Machine-learning estimates, not calculations

surrogate HSE gives Be_{Mg}–S_{O} in rock salt magnesium monoxide (remark: shallow levels aren't counted) an ε(2+/0) − Ev of 0.88 eV. estimated HSE predicts that La_{Hf}–Lu_{Hf} in o-hafnium(IV) oxide (Pca2_1, No. 29) (remark: shallow levels aren't counted) has an Ec − ε(2+/1+) of 5.66 eV. surrogate HSE predicts that Be_{i}–Fe_{i} in β-trisilicon tetranitride (remark: shallow levels aren't counted) has an ε(0/2-) − Ev of 5.15 eV. ML-predicted HSE predicts that a vacancy of Si next to interstitial Cu in alpha-quartz SiO2 (P3221) (remark: shallow levels aren't counted) has an Ec − ε(1-/2-) of 2.76 eV. estimated HSE gives Fe on C's site next to S on C's site in 3C-SiC (F-43m) a pair binding energy (Fe_{C}^{0} + S_{C}^{2+} ⇌ (Fe_{C}–S_{C})^{2+}, energy released on pairing) of 0.09 eV. estimated HSE gives Zn_{Al}–Cr_{i} in α-aluminum(III) oxide (remark: shallow levels aren't counted) an ε(3+/2+) − Ev of 0.11 eV. ML-estimated HSE gives In_{Ti}–Se_{O} in rutile titanium(IV) oxide (P4_2/mnm, No. 136) a pair binding energy (In_{Ti}^{1-} + Se_{O}^{4+} ⇌ (In_{Ti}–Se_{O})^{3+}, energy released on pairing) of 0.38 eV. surrogate HSE predicts that B on Si's site next to Pt on Ge's site in zinc-blende SiGe (F-43m) (an ordered alloy) (remark: shallow levels aren't counted) has an ε(0/1-) − Ev of 0.43 eV. ML-predicted HSE predicts that As_{Ga}–Cd_{Ga} in hexagonal gallium mononitride (remark: shallow levels aren't counted) has an Ec − ε(1+/1-) of 0.26 eV. ML-predicted r²SCAN predicts that Mn migration by the vacancy mechanism in AlN (P63mc) (wurtzite, on Al's site, paired with a vacancy of Al, charge +1) has a migration barrier of 3.02 eV. ML-HSE predicts that Na on Si's site next to Zn on Si's site in ZrSiO4 (I41/amd) has a pair binding energy (Na_{Si}^{0} + Zn_{Si}^{1-} ⇌ (Na_{Si}–Zn_{Si})^{1-}, energy released on pairing) of 1.04 eV. estimated HSE gives Ge_{Y}–P_{O} in C-type yttrium sesquioxide a pair binding energy (Ge_{Y}^{2-} + P_{O}^{1-} ⇌ (Ge_{Y}–P_{O})^{3-}, energy released on pairing) of 0.7 eV.